Estimates for ideal, clean interfaces

ML-r²SCAN+rVV10 predicts that P63/m Nb3S4(10-10) on Pnma GeSe(001) (remark: this method failed a lab check: work of separation) has a work of separation of 1 J/m².
ML-r²SCAN+rVV10 predicts that LiTl (110) on Sc2Te3 (001) (remark: this method failed a lab check: work of separation) has a work of separation of 0.8 J/m².